Machine-learning estimates, not calculations

[ML-predicted HSE06] zircon-type ZrSiO4, hafnium-potassium pair (Hf_Zr–K_i): binding energy of the complex for neutral defects (energy released on pairing) = 0.77 eV
[estimated HSE06] theta-Al2O3, fluorine-strontium pair (F_O–Sr_Al): binding energy of the complex for (F_O-Sr_Al)[−2] from F_O[−1] + Sr_Al[−1] (energy released on pairing) = 0.92 eV
[surrogate HSE06] 4H-SiC, beryllium-bromine pair (Be_C–Br_Si): binding energy of the complex for (Be_C-Br_Si)[−1] from Be_C[−2] + Br_Si[+1] (energy released on pairing) = 2.81 eV
[surrogate HSE06] HfZrO4 (Pc), W on Hf's site next to interstitial Mn, an ordered alloy: binding energy of the complex for EF = Ev + Eg/2 (energy released on pairing) = 0.49 eV
[ML-HSE06] anatase TiO2, sulfur-yttrium pair (S_O–Y_Ti): binding energy of the complex for (S_O-Y_Ti)[+7] from S_O[+8] + Y_Ti[−1] (energy released on pairing) = 0.84 eV
[ML-predicted HSE06] zincite (ZnO), aluminum-iodine pair (Al_Zn–I_O): binding energy of the complex for (Al_Zn-I_O)[+2] from Al_Zn[+1] + I_O[+1] (energy released on pairing) = -0.71 eV
[ML-predicted HSE06] diamond cubic Si, indium at a substitutional site complexed with interstitial vanadium: binding energy of the complex for (In_Si-vanadium_i)[+1] from In_Si[−1] + vanadium_i[+2] (energy released on pairing) = 1.12 eV
[estimated HSE06] wurtzite GaN, carbon-yttrium pair (C_N–Y_Ga): binding energy of the complex for p-type limit, EF = Ev (energy released on pairing) = 0.85 eV
[ML-predicted HSE06] cubic GaAs, complex formed by substitutional Al on the Ga site and substitutional Br on the As site: binding energy of the complex for neutral defects (energy released on pairing) = 0.26 eV
[ML-estimated HSE06] cubic In2O3, lanthanum-fluorine pair (La_In–F_i): binding energy of the complex for (La_In-F_i)[+1] from La_In[+1] + F_i[0] (energy released on pairing) = 0.75 eV
[surrogate HSE06] o-HfO2 (Pca21), scandium-lithium pair (Sc_Hf–Li_i): binding energy of the complex for neutral defects (energy released on pairing) = 5.35 eV
[ML-HSE06] monoclinic Ga2O3, molybdenum-nitrogen pair (Mo_Ga–N_O): binding energy of the complex for (Mo_Ga-N_O)[+1] from Mo_Ga[+1] + N_O[0] (energy released on pairing) = 0.98 eV
[ML-estimated HSE06] 2H-WS2 (P63/mmc), O on S's site next to Zr on W's site: binding energy of the complex for (O_S-Zr_W)[−2] from O_S[0] + Zr_W[−2] (energy released on pairing) = 0.44 eV
[surrogate HSE06] 2H-AlN, carbon-on-nitrogen substitution complexed with interstitial vanadium: binding energy of the complex for (C_N-vanadium_i)[+1] from C_N[−1] + vanadium_i[+2] (energy released on pairing) = 2.02 eV
[ML-predicted HSE06] InGaZnO4 (indium gallium zinc oxide) (P2/m), calcium-niobium pair (Ca_Ga–Nb_In), alloy in an ordered configuration: binding energy of the complex for (Ca_Ga-Nb_In)[+1] from Ca_Ga[−1] + Nb_In[+2] (energy released on pairing) = 0.75 eV
[ML-predicted HSE06] monoclinic ZrO2, copper-copper pair (Cu_Zr–Cu_i): binding energy of the complex for (Cu_Zr-Cu_i)[−1] from Cu_Zr[−2] + Cu_i[+1] (energy released on pairing) = 1.8 eV
[ML-predicted HSE06] C (Fd-3m), barium-tellurium pair (Ba_C–Te_C): binding energy of the complex for p-type limit, EF = Ev (energy released on pairing) = 1.37 eV
[ML-predicted HSE06] zinc-blende InP (F-43m), magnesium-tungsten pair (Mg_In–W_In): binding energy of the complex for neutral defects (energy released on pairing) = 1.58 eV
[estimated HSE06] zinc-blende SiGe, hydrogen-nitrogen pair (H_Si–N_i), alloy in an ordered configuration: binding energy of the complex for (H_Si-N_i)[−1] from H_Si[−1] + N_i[0] (energy released on pairing) = 1.91 eV
[ML-estimated HSE06] ZnTe (zinc telluride) (F-43m), cadmium-tungsten pair (Cd_Zn–W_Zn): binding energy of the complex for (Cd_Zn-W_Zn)[+1] from Cd_Zn[0] + W_Zn[+1] (energy released on pairing) = 0.11 eV
[surrogate HSE06] hafnon (HfSiO4), aluminum-zinc pair (Al_Si–Zn_Si): binding energy of the complex for (Al_Si-Zn_Si)[−1] from Al_Si[−1] + Zn_Si[0] (energy released on pairing) = 0.35 eV
[ML-predicted HSE06] alpha-quartz GeO2 (P3121), boron-fluorine pair (B_Ge–F_O): binding energy of the complex for (B_Ge-F_O)[+1] from B_Ge[0] + F_O[+1] (energy released on pairing) = 1.05 eV
[ML-estimated HSE06] molybdenite (MoS2) (P63/mmc), lithium-tungsten pair (Li_Mo–W_Mo): binding energy of the complex for (Li_Mo-W_Mo)[−2] from Li_Mo[−2] + W_Mo[0] (energy released on pairing) = 0.04 eV
[estimated HSE06] β-Si3N4, arsenic-calcium pair (As_N–Ca_Si): binding energy of the complex for (As_N-Ca_Si)[0] from As_N[0] + Ca_Si[0] (energy released on pairing) = 2.89 eV